junction between Mg0.9375Zn0.0625S and In0.8125Ga0.1875As0.625P0.375 on GaAs0.8125Sb0.1875(001) by ML-HSE06 + SOC (remark: this method failed a lab check) => valence-band offset (Zn0.0625Mg0.9375S minus In0.8125Ga0.1875As0.625P0.375) -2.3 eV
interface between ScB2 and CdTe(001) by ML-r2SCAN with HSE06 band edges (remark: this method failed a lab check) => φBn 0.4 eV